Cd4IPTe2 (space group Pmn21, No. 31) | ML-r²SCAN+rVV10 | formation energy -0.41 eV per atom
Ta3AlZn8 (space group P3m1) | ML-DFT-r2SCAN | formation energy -0.14 eV per atom